A fitted model's guesses (not simulated directly).

With an ML model of a dielectric-dependent hybrid with spin–orbit coupling, we obtain for LaGa0.75Sc0.25O3/SrZrO3 on Ba0.5Ca0.5HfO3(001) (remark: this method failed a lab check) a conduction band offset E$_c$(SrZrO$_3$) − E$_c$(LaGa$_{0.75}$Sc$_{0.25}$O$_3$) of -0.7 eV.
Calculations on LaAl0.25In0.75O3/SrZr0.25Ti0.75O3 on GdScO3(001) with an ML model of a dielectric-dependent hybrid with spin–orbit coupling (remark: this method failed a lab check) yield a conduction band offset E$_c$(SrZr$_{0.25}$Ti$_{0.75}$O$_3$) − E$_c$(LaAl$_{0.25}$In$_{0.75}$O$_3$) of -1.9 eV.
Calculations on the Ba$_{0.5}$Pb$_{0.5}$Hf$_{0.75}$Ti$_{0.25}$O$_3$/K$_{0.5}$Ag$_{0.5}$Ta$_{0.25}$Nb$_{0.75}$O$_3$ interface, strained to KTaO$_3$ (001) with an ML model of a dielectric-dependent hybrid with spin–orbit coupling (remark: this method failed a lab check) yield a conduction band offset E$_c$(K$_{0.5}$Ag$_{0.5}$Ta$_{0.25}$Nb$_{0.75}$O$_3$) − E$_c$(Ba$_{0.5}$Pb$_{0.5}$Hf$_{0.75}$Ti$_{0.25}$O$_3$) of -1.2 eV.
Calculations on the NaTaO$_3$/CaHfO$_3$ interface, strained to NaTa$_{0.5}$Sb$_{0.5}$O$_3$ (001) with an ML model of a dielectric-dependent hybrid with spin–orbit coupling (remark: this method failed a lab check) yield a conduction band offset E$_c$(CaHfO$_3$) − E$_c$(NaTaO$_3$) of 2.3 eV.
With an ML model of a dielectric-dependent hybrid with spin–orbit coupling, we obtain for the PbTiO$_3$/LaIn$_{0.75}$Sc$_{0.25}$O$_3$ interface, strained to Sr$_{0.5}$Pb$_{0.5}$TiO$_3$ (001) (remark: this method failed a lab check) a conduction band offset E$_c$(LaSc$_{0.25}$In$_{0.75}$O$_3$) − E$_c$(PbTiO$_3$) of 2.3 eV.
With an ML model of a dielectric-dependent hybrid with spin–orbit coupling, we obtain for the NaTaO$_3$/Ba$_{0.5}$Pb$_{0.5}$Zr$_{0.75}$Ge$_{0.25}$O$_3$ interface, strained to K$_{0.5}$Ag$_{0.5}$TaO$_3$ (001) (remark: this method failed a lab check) a conduction band offset E$_c$(Ba$_{0.5}$Pb$_{0.5}$Zr$_{0.75}$Ge$_{0.25}$O$_3$) − E$_c$(NaTaO$_3$) of 0.9 eV.
Calculations on β-Al0.75Ga1.25O3/β-AlIn0.5Ga0.5O3 on β-Ga2O3(010) with an ML model of a dielectric-dependent hybrid with spin–orbit coupling (remark: this method failed a lab check) yield a conduction band offset E$_c$(β-AlIn$_{0.5}$Ga$_{0.5}$O$_3$) − E$_c$(β-Al$_{0.75}$Ga$_{1.25}$O$_3$) of -0.7 eV.
Calculations on the CaSnO$_3$/LaY$_{0.75}$In$_{0.25}$O$_3$ interface, strained to LaScO$_3$ (001) with an ML model of a dielectric-dependent hybrid with spin–orbit coupling (remark: this method failed a lab check) yield a conduction band offset E$_c$(LaIn$_{0.25}$Y$_{0.75}$O$_3$) − E$_c$(CaSnO$_3$) of 2.6 eV.
Calculations on the Ca$_{0.5}$Pb$_{0.5}$Zr$_{0.25}$Hf$_{0.75}$O$_3$/NiGe$_{0.25}$Ti$_{0.75}$O$_3$ interface, strained to NdScO$_3$ (001) with an ML model of a dielectric-dependent hybrid with spin–orbit coupling (remark: this method failed a lab check) yield a conduction band offset E$_c$(NiTi$_{0.75}$Ge$_{0.25}$O$_3$) − E$_c$(Ca$_{0.5}$Pb$_{0.5}$Zr$_{0.25}$Hf$_{0.75}$O$_3$) of -1.5 eV.
Calculations on the β-Al$_{1.5}$In$_{0.25}$Ga$_{0.25}$O$_3$/β-Ga$_{0.75}$Al$_{1.25}$O$_3$ interface, strained to β-Al$_{0.5}$Ga$_{1.5}$O$_3$ (001) with an ML model of a dielectric-dependent hybrid with spin–orbit coupling (remark: this method failed a lab check) yield a conduction band offset E$_c$(β-Al$_{1.25}$Ga$_{0.75}$O$_3$) − E$_c$(β-Al$_{1.5}$In$_{0.25}$Ga$_{0.25}$O$_3$) of 0.3 eV.
Calculations on the β-Al$_{0.5}$In$_{0.25}$Ga$_{1.25}$O$_3$/β-Ga$_{1.5}$Al$_{0.5}$O$_3$ interface, strained to β-AlGaO$_3$ ($\bar{2}$01) with an ML model of a dielectric-dependent hybrid with spin–orbit coupling (remark: this method failed a lab check) yield a conduction band offset E$_c$(β-Al$_{0.5}$Ga$_{1.5}$O$_3$) − E$_c$(β-Al$_{0.5}$In$_{0.25}$Ga$_{1.25}$O$_3$) of 0.1 eV.
With an ML model of a dielectric-dependent hybrid with spin–orbit coupling, we obtain for the NaTaO$_3$/PbSn$_{0.75}$Zr$_{0.25}$O$_3$ interface, strained to KNbO$_3$ (001) (remark: this method failed a lab check) a conduction band offset E$_c$(PbZr$_{0.25}$Sn$_{0.75}$O$_3$) − E$_c$(NaTaO$_3$) of 0.0 eV.
Calculations on the PbTiO$_3$/Na$_{0.5}$K$_{0.5}$NbO$_3$ interface, strained to SrTiO$_3$ (001) with an ML model of a dielectric-dependent hybrid with spin–orbit coupling (remark: this method failed a lab check) yield a conduction band offset E$_c$(K$_{0.5}$Na$_{0.5}$NbO$_3$) − E$_c$(PbTiO$_3$) of -0.4 eV.
Calculations on the AgTaO$_3$/Ca$_{0.5}$Ba$_{0.5}$SnO$_3$ interface, strained to SrTiO$_3$ (001) with an ML model of a dielectric-dependent hybrid with spin–orbit coupling (remark: this method failed a lab check) yield a conduction band offset E$_c$(Ba$_{0.5}$Ca$_{0.5}$SnO$_3$) − E$_c$(AgTaO$_3$) of 0.0 eV.
With an ML model of a dielectric-dependent hybrid with spin–orbit coupling, we obtain for the Na$_{0.5}$K$_{0.5}$NbO$_3$/NaTaO$_3$ interface, strained to K$_{0.5}$Na$_{0.5}$Ta$_{0.25}$Nb$_{0.75}$O$_3$ (001) (remark: this method failed a lab check) a conduction band offset E$_c$(NaTaO$_3$) − E$_c$(K$_{0.5}$Na$_{0.5}$NbO$_3$) of 0.9 eV.
Calculations on AgNbO3/BiGaO3 on SrHfO3(001) with an ML model of a dielectric-dependent hybrid with spin–orbit coupling (remark: this method failed a lab check) yield a conduction band offset E$_c$(BiGaO$_3$) − E$_c$(AgNbO$_3$) of 0.7 eV.
With an ML model of a dielectric-dependent hybrid with spin–orbit coupling, we obtain for the Sr$_{0.5}$Pb$_{0.5}$Hf$_{0.5}$Ti$_{0.5}$O$_3$/YLuO$_3$ interface, strained to PbSnO$_3$ (001) (remark: this method failed a lab check) a conduction band offset E$_c$(YLuO$_3$) − E$_c$(Sr$_{0.5}$Pb$_{0.5}$Hf$_{0.5}$Ti$_{0.5}$O$_3$) of 2.6 eV.
With an ML model of a dielectric-dependent hybrid with spin–orbit coupling, we obtain for the LaY$_{0.75}$Ga$_{0.25}$O$_3$/LaScO$_3$ interface, strained to KNbO$_3$ (001) (remark: this method failed a lab check) a conduction band offset E$_c$(LaScO$_3$) − E$_c$(LaGa$_{0.25}$Y$_{0.75}$O$_3$) of -0.3 eV.
With an ML model of a dielectric-dependent hybrid with spin–orbit coupling, we obtain for the β-Ga$_{1.25}$Al$_{0.75}$O$_3$/β-In$_{0.25}$Al$_{0.75}$GaO$_3$ interface, strained to β-Al$_{0.5}$Ga$_{1.5}$O$_3$ ($\bar{2}$01) (remark: this method failed a lab check) a conduction band offset E$_c$(β-Al$_{0.75}$In$_{0.25}$GaO$_3$) − E$_c$(β-Al$_{0.75}$Ga$_{1.25}$O$_3$) of -0.1 eV.
Calculations on the BaTi$_{0.75}$Sn$_{0.25}$O$_3$/SrHfO$_3$ interface, strained to KTaO$_3$ (001) with an ML model of a dielectric-dependent hybrid with spin–orbit coupling (remark: this method failed a lab check) yield a conduction band offset E$_c$(SrHfO$_3$) − E$_c$(BaSn$_{0.25}$Ti$_{0.75}$O$_3$) of 2.4 eV.
Calculations on the SrSn$_{0.5}$Hf$_{0.5}$O$_3$/BaSn$_{0.25}$Hf$_{0.75}$O$_3$ interface, strained to SrTiO$_3$ (001) with an ML model of a dielectric-dependent hybrid with spin–orbit coupling (remark: this method failed a lab check) yield a conduction band offset E$_c$(BaHf$_{0.75}$Sn$_{0.25}$O$_3$) − E$_c$(SrHf$_{0.5}$Sn$_{0.5}$O$_3$) of -0.5 eV.
With an ML model of a dielectric-dependent hybrid with spin–orbit coupling, we obtain for the β-In$_{0.25}$Al$_{0.75}$GaO$_3$/β-Ga$_{1.25}$Al$_{0.75}$O$_3$ interface, strained to β-Al$_{1.5}$In$_{0.25}$Ga$_{0.25}$O$_3$ ($\bar{2}$01) (remark: this method failed a lab check) a conduction band offset E$_c$(β-Al$_{0.75}$Ga$_{1.25}$O$_3$) − E$_c$(β-Al$_{0.75}$In$_{0.25}$GaO$_3$) of 0.1 eV.
With an ML model of a dielectric-dependent hybrid with spin–orbit coupling, we obtain for the β-Al$_{1.25}$In$_{0.5}$Ga$_{0.25}$O$_3$/β-Al$_{1.25}$In$_{0.25}$Ga$_{0.5}$O$_3$ interface, strained to β-Al$_{0.5}$In$_{0.25}$Ga$_{1.25}$O$_3$ ($\bar{2}$01) (remark: this method failed a lab check) a conduction band offset E$_c$(β-Al$_{1.25}$In$_{0.25}$Ga$_{0.5}$O$_3$) − E$_c$(β-Al$_{1.25}$In$_{0.5}$Ga$_{0.25}$O$_3$) of 0.1 eV.
With an ML model of a dielectric-dependent hybrid with spin–orbit coupling, we obtain for the KTaO$_3$/LaScO$_3$ interface, strained to PbTiO$_3$ (001) (remark: this method failed a lab check) a conduction band offset E$_c$(LaScO$_3$) − E$_c$(KTaO$_3$) of 2.7 eV.
Calculations on the LaY$_{0.75}$Al$_{0.25}$O$_3$/LaIn$_{0.25}$Ga$_{0.75}$O$_3$ interface, strained to K$_{0.5}$Na$_{0.5}$Nb$_{0.5}$Sb$_{0.5}$O$_3$ (001) with an ML model of a dielectric-dependent hybrid with spin–orbit coupling (remark: this method failed a lab check) yield a conduction band offset E$_c$(LaGa$_{0.75}$In$_{0.25}$O$_3$) − E$_c$(LaAl$_{0.25}$Y$_{0.75}$O$_3$) of -1.3 eV.
Calculations on β-Al0.25In0.5Ga1.25O3/β-Al0.5In0.5GaO3 on β-Al0.5Ga1.5O3(001) with an ML model of a dielectric-dependent hybrid with spin–orbit coupling (remark: this method failed a lab check) yield a conduction band offset E$_c$(β-Al$_{0.5}$In$_{0.5}$GaO$_3$) − E$_c$(β-Al$_{0.25}$In$_{0.5}$Ga$_{1.25}$O$_3$) of 0.2 eV.
Calculations on the PbSnO$_3$/AgNb$_{0.5}$Ta$_{0.5}$O$_3$ interface, strained to YScO$_3$ (001) with an ML model of a dielectric-dependent hybrid with spin–orbit coupling (remark: this method failed a lab check) yield a conduction band offset E$_c$(AgTa$_{0.5}$Nb$_{0.5}$O$_3$) − E$_c$(PbSnO$_3$) of -0.4 eV.
With an ML model of a dielectric-dependent hybrid with spin–orbit coupling, we obtain for the LaSc$_{0.25}$Ga$_{0.75}$O$_3$/K$_{0.5}$Na$_{0.5}$Ta$_{0.25}$Nb$_{0.75}$O$_3$ interface, strained to LaGaO$_3$ (001) (remark: this method failed a lab check) a conduction band offset E$_c$(K$_{0.5}$Na$_{0.5}$Ta$_{0.25}$Nb$_{0.75}$O$_3$) − E$_c$(LaGa$_{0.75}$Sc$_{0.25}$O$_3$) of -3.3 eV.
With an ML model of a dielectric-dependent hybrid with spin–orbit coupling, we obtain for the PbSn$_{0.25}$Zr$_{0.75}$O$_3$/KNbO$_3$ interface, strained to NdGaO$_3$ (001) (remark: this method failed a lab check) a conduction band offset E$_c$(KNbO$_3$) − E$_c$(PbZr$_{0.75}$Sn$_{0.25}$O$_3$) of -1.1 eV.
With an ML model of a dielectric-dependent hybrid with spin–orbit coupling, we obtain for NaNbO3/KNb0.75Sb0.25O3 on NdScO3(001) (remark: this method failed a lab check) a conduction band offset E$_c$(KNb$_{0.75}$Sb$_{0.25}$O$_3$) − E$_c$(NaNbO$_3$) of -0.2 eV.
Calculations on the La$_{0.5}$Bi$_{0.5}$Al$_{0.25}$Sc$_{0.75}$O$_3$/NaSbO$_3$ interface, strained to LSAT (001) with an ML model of a dielectric-dependent hybrid with spin–orbit coupling (remark: this method failed a lab check) yield a conduction band offset E$_c$(NaSbO$_3$) − E$_c$(La$_{0.5}$Bi$_{0.5}$Al$_{0.25}$Sc$_{0.75}$O$_3$) of -1.8 eV.
With an ML model of a dielectric-dependent hybrid with spin–orbit coupling, we obtain for the β-Al$_{0.25}$In$_{0.25}$Ga$_{1.5}$O$_3$/β-Ga$_{1.75}$In$_{0.25}$O$_3$ interface, strained to β-AlIn$_{0.5}$Ga$_{0.5}$O$_3$ (001) (remark: this method failed a lab check) a conduction band offset E$_c$(β-In$_{0.25}$Ga$_{1.75}$O$_3$) − E$_c$(β-Al$_{0.25}$In$_{0.25}$Ga$_{1.5}$O$_3$) of -0.2 eV.